Q: What does ML-r2SCAN+rVV10 with HSE06 band edges give for substitutional aluminum on the titanium site (AlTi) in TiS2 (space group P-3m1) (at the allowed chemical potentials that minimize its formation energy) (remark: further charges may be stable)?
A: The energy of defect formation with the Fermi level at the gap centre is 0.60 eV.

Task: estimate the ML-r2SCAN result for Ca3Ir2Ge3(170) surface (space group Cmcm).
Answer: surface formation energy 0.88 J m⁻²

Q: What does ML-HSE06 give for BaMgS2 (space group Pmc21)?
A: The high-frequency dielectric constant is 4.38.

Task: estimate the ML-r2SCAN result for a neutral calcium-site vacancy (VCa) in CaRh6Sn4 (space group P-6m2) (Ca-rich regime).
Answer: formation enthalpy 3.59 eV